Estimated by a model fitted to DFT

Within ML-r2SCAN+rVV10, Im-3m Ta(100) on Cmce FeSi2(110) (remark: this method failed a lab check: work of separation) is found to have a work of separation W_sep of 4.48 J m-2.